These calculated values have been blurred a little, so none is exact.

Checked the approximate hybrid DFT (HSE06) transition level above valence band (0/-2) for a defect pair of a Nb-for-Hf substitution and a N interstitial defect in monoclinic hafnium dioxide (remark: Nb_Hf–N_i(-2) can rearrange into a lower defect; Nb_Hf–N_i can rearrange into a lower defect) and got 3.3 eV.
When a defect pair of a Mg-for-Si substitution and a S-for-C substitution in 4H-silicon carbide (P6_3mc) is treated with approximate hybrid DFT (HSE06), the transition level above valence band (+1/0) is 0.40 eV.
The approximate DFT (r2SCAN) transition level above valence band (+1/0) for a defect pair of a Mn-for-Ga substitution and a F interstitial defect in GaN (gallium(III) nitride) (remark: Mn_Ga–F_i can rearrange into a lower defect) is 0.79 eV.
Note that the approximate PBE0 transition level above valence band (0/-1) for a defect pair of an In-for-Zn substitution and a vacancy on the Zn sublattice in ZnO (zinc(II) oxide) is about 1.0 eV.
Q: What is the approximate hybrid DFT (HSE06) transition level above valence band (0/-1) for a defect pair of a B-for-Si substitution and an Y-for-Hf substitution in zircon-type hafnium orthosilicate? A: about 1.18 eV.
For a system consisting of a defect pair of a F-for-O substitution and a Si-for-Hf substitution in monoclinic hafnium dioxide (P2_1/c), the approximate DFT (r2SCAN) transition level above valence band (0/-1) is about 3.94 eV.
The approximate hybrid DFT (HSE06) data give the transition level above valence band (-2/-3) for a defect pair of a F-for-O substitution and a vacancy on the N sublattice in sinoite (disilicon dinitride oxide) (remark: F_O–v_N can rearrange into a lower defect; at or just beyond a band edge in HSE06) as about 7.0 eV.
For a defect pair of a B-for-Si substitution and a vacancy on the Ge sublattice in zinc-blende SiGe (F-43m, ordered alloy structure) (remark: B_Si–v_Ge(+1) can rearrange into a lower defect; B_Si–v_Ge(0) can rearrange into a lower defect; at or just beyond a band edge in HSE06), we find the approximate DFT (r2SCAN) transition level above valence band (+1/0) to be 0.6 eV.
The approximate hybrid DFT (HSE06) result for the transition level above valence band (+1/0) of a defect pair of a Zn-for-Al substitution and a vacancy on the N sublattice in AlN (aluminum nitride) is 1.8 eV.
Note on a defect pair of a Be-for-Al substitution and a vacancy on the Al sublattice in AlN (aluminum nitride) (remark: Be_Al–v_Al(-4) may not be converged; Be_Al–v_Al can rearrange into a lower defect): transition level above valence band (-3/-4) with approximate PBE0 is about 4.21 eV.
Note on a defect pair of a C-for-O substitution and a H interstitial defect in β-gallia (C2/m) (remark: C_O–H_i(+5) may not be converged; the host may rearrange around C_O–H_i(+5)): transition level above valence band (+5/+3) with approximate hybrid DFT (HSE06) is about 1.67 eV.
System: a defect pair of a Ba-for-Hf substitution and a Mg-for-Hf substitution in monoclinic hafnium dioxide (remark: the host may rearrange around Ba_Hf–Mg_Hf(0); the host may rearrange around Ba_Hf–Mg_Hf(-2)); functional: approximate hybrid DFT (HSE06); transition level above valence band (0/-2): about 1.46 eV.
Applied to a defect pair of a Lu-for-Hf substitution and a Ti-for-Hf substitution in m-hafnium dioxide, approximate DFT (r2SCAN) gives the transition level above valence band (-1/-2) as 3.70 eV.
In this work, the transition level above valence band (-1/-3) for a defect pair of a C-for-Si substitution and a P-for-Si substitution in β-silicon nitride (P6_3/m) at the approximate PBE0 level is 5.0 eV.
The approximate hybrid DFT (HSE06) functional places the transition level above valence band (-1/-2) for Cl on O's site next to Zr on Al's site in alpha-Al2O3 (R-3c) (remark: Cl_O–Zr_Al(-1) has rearranged away from the named sites; the host may rearrange around Cl_O–Zr_Al(-1); Cl_O–Zr_Al(-2) has rearranged away from the named sites; the host may rearrange around Cl_O–Zr_Al(-2)) at 7.82 eV.
Checked the approximate DFT (r2SCAN) transition level above valence band (-2/-3) for a defect pair of a N-for-O substitution and a Sr-for-Hf substitution in orthorhombic HfO2 (hafnium dioxide) (Pca2_1) and got 2.21 eV.
For the transition level above valence band (+2/0) for O on N's site next to S on N's site in wurtzite GaN (P63mc), the approximate DFT (r2SCAN) value is 2.4 eV.
For a defect pair of an Al-for-Ge substitution and a Hf-for-Ge substitution in alpha-quartz germanium oxide (P3_121), the transition level above valence band (0/-1) at the approximate PBE0 level of theory is 2.2 eV.
